Within ML-r2SCAN, the (Mg_Cu + Cu_Mg) defect complex in tetragonal Mg2Cu5Zn (space group P4/mmm, No. 123) (charge: 0) is found to have a defect formation energy E_form of a closely spaced antisite pair of 0.2 eV.
The (Co_In + In_Co) defect complex in monoclinic La2Y2ZrIn2Co (space group P21, No. 4) (charge: 0) was studied in ML-r2SCAN, where its defect formation energy E_form of a closely spaced antisite pair equals 1.0 eV.
Gd and Bi on each other's sites in BiGdHf2O7 (space group Imma) (charge: 0) was studied in ML-r2SCAN, where its defect formation energy E_form of a closely spaced antisite pair equals -0.1 eV.
Within ML-r2SCAN, the (Ag_Cu + Cu_Ag) defect complex in monoclinic Cu5Ag2 (space group C2/m, No. 12) (charge: 0) is found to have a defect formation energy E_form of a closely spaced antisite pair of -0.1 eV.